# Learned estimates of DFT results for known or invented materials (not first-principles results)

Formula	Symmetry	System	Method	Result
KOsBeH₇	No. 91	-	ML-DFT-r2SCAN	average LTC at 300 K excluding isotope scattering, from r2SCAN Boltzmann transport calculations 2.0 W/(m·K)
Na₂MgSi	No. 194	at 300 K	ML-DFT-r2SCAN	phonon thermal conductivity of the isotopically pure crystal 2.7 W/(m·K)
GdSc₂O₄(OH)	No. 144	at 300 K	ML-DFT-r2SCAN	phonon thermal conductivity of the isotopically pure crystal 4 W/(m·K)
Li₂ZnGeTe₄	No. 143	-	ML-DFT-r2SCAN	average LTC at 300 K excluding isotope scattering, from r2SCAN Boltzmann transport calculations 3 W/(m·K)
BaCTeO₆	No. 149	-	ML-DFT-r2SCAN	average LTC at 300 K excluding isotope scattering, from r2SCAN Boltzmann transport calculations 4 W/(m·K)
Ba₈CdSn₇O₁₆	No. 8	temperature: 300	ML-r2SCAN+D4	average LTC at 300 K excluding isotope scattering, from r2SCAN Boltzmann transport calculations 1.5 W/(m·K)
Li₂BeH₁₆C₁₇	No. 216	temperature: 300	ML-r2SCAN+rVV10	average LTC at 300 K excluding isotope scattering, from r2SCAN Boltzmann transport calculations 1.7 W/(m·K)
Sr₄GeP₄	No. 218	at 300 K	ML-DFT-r2SCAN	phonon thermal conductivity of the isotopically pure crystal 3.1 W/(m·K)
Sr₆Mg₂Ti₂N₇Cl₃	No. 166	at 300 K	ML-DFT-r2SCAN	phonon thermal conductivity of the isotopically pure crystal 3 W/(m·K)
Ca₄SnP₄	No. 137	at 300 K	ML-r2SCAN+rVV10	phonon thermal conductivity of the isotopically pure crystal 3.2 W/(m·K)
LiUF₅	No. 88	at 300 K	ML-r2SCAN+U	phonon thermal conductivity of the isotopically pure crystal 2.8 W/(m·K)
K₃In₁₃As₅P₉	No. 15	at 300 K	ML-r2SCAN+rVV10	phonon thermal conductivity of the isotopically pure crystal 1.3 W/(m·K)
Ra₃CaF₈	No. 139	at 300 K	ML-DFT-r2SCAN	phonon thermal conductivity of the isotopically pure crystal 2.6 W/(m·K)
VIn3O6	Cmmm	-	ML-DFT-r2SCAN	average LTC at 300 K excluding isotope scattering, from r2SCAN Boltzmann transport calculations 12 W/(m·K)
Os₄ZnAl₆Ge	No. 3	at 300 K	ML-DFT-r2SCAN	phonon thermal conductivity of the isotopically pure crystal 7 W/(m·K)
Lu₂HfSnS₆	No. 12	-	ML-r2SCAN+rVV10	average LTC at 300 K excluding isotope scattering, from r2SCAN Boltzmann transport calculations 1.8 W/(m·K)